Rough figures, taken from calculations and perturbed at random.

Within the approximate HSE06 hybrid DFT approximation, the transition level below conduction band (-1/-3) for a complex of a vacancy on the O sublattice and a substitutional Y impurity at the Hf site (V_{O}–Y_{Hf}) in ordered Hf0.5Zr0.5O2 (Pc, monoclinic, ordered alloy) takes the value -0.02 eV.
We consider a complex of a substitutional P impurity at the Si site and a substitutional N impurity at the C site (P_{Si}–N_{C}) in zinc-blende silicon carbide, for which the approximate HSE06 hybrid DFT transition level below conduction band (+2/0) is 0.73 eV.
For a system consisting of a complex of a substitutional Ta impurity at the Hf site and a substitutional Mg impurity at the Hf site (Ta_{Hf}–Mg_{Hf}) in baddeleyite-type hafnium dioxide, the approximate HSE06 hybrid DFT transition level below conduction band (-1/-2) is 0.49 eV.
In the case of a complex of a substitutional Y impurity at the Hf site and a substitutional Y impurity at the Hf site (Y_{Hf}–Y_{Hf}) in ordered Hf0.5Zr0.5O2 (Pc, monoclinic, ordered alloy) (remark: the host may rearrange around Y_Hf–Y_Hf(+2); the host may rearrange around Y_Hf–Y_Hf(+1)), the transition level below conduction band (+2/+1) from approximate HSE06 hybrid DFT is about 5.3 eV.
Our approximate HSE06 hybrid DFT estimate of the transition level below conduction band (+2/+1) for F on O's site next to interstitial O in HfZrO4 (Pc, an ordered alloy) (remark: the host may rearrange around F_O–O_i(+2); the host may rearrange around F_O–O_i(+1)) is 4.34 eV.
